Surrogate-model predictions for materials that may not exist:

| Crystal | Symmetry | System | Method | Remark | Ionization energy [eV] |
|---|---|---|---|---|---|
| monoclinic LiInSi2O6 | C2/c | (110) surface plane | ML-r2SCAN | - | 7.57 |
| monoclinic V3O6N | Cc | (101) surface plane | ML-r²SCAN+rVV10 | - | 7.15 |
| monoclinic Ag2ZnGeTe2Se2 | C2 | (100) surface plane | ML-r²SCAN+rVV10 | - | 5.02 |
| rhombohedral K3NaIrO6 | R-3c | (11-20) surface plane | ML-r2SCAN | - | 3.51 |
| monoclinic Tl4PuS4 | C2/m | (010) surface plane | ML-r²SCAN+rVV10 | - | 4.69 |
| Sr2NdBiO6 | P21/c | (011) surface | ML-r2SCAN | 4f levels left out | 4.30 |
| AlAs3O6 | Cmc21 | (010) surface | ML-r2SCAN | - | 6.73 |
| tetragonal ZnKAs | P4/nmm | (001) surface plane | ML-r2SCAN | - | 1.58 |
| monoclinic Pb21Sm2O24 | P2/m | (001) surface plane | ML-r2SCAN | 4f levels left out | 4.61 |
| monoclinic RbZr3ScCd2O10 | Pc | (101) surface plane | ML-r2SCAN | - | 5.31 |
| Sr2ZnGe2OS6 | P-421m | (001) surface | ML-r2SCAN | - | 5.35 |
| monoclinic RbInO2 | C2/c | (001) surface plane | ML-r2SCAN | - | 4.43 |
| orthorhombic InN5 | Pna2_1 | (010) surface plane | ML-r²SCAN+rVV10 | - | 6.53 |
| monoclinic Cs3Ag9Ge3P28Pb | Cm | (40-1) surface plane | ML-r2SCAN | - | 4.24 |
| rhombohedral Sc3InO6 | R-3 | (2-1-16) surface plane | ML-r2SCAN | - | 5.67 |
| orthorhombic CsCuAl2Te4 | Ima2 | (100) surface plane | ML-r2SCAN | - | 4.35 |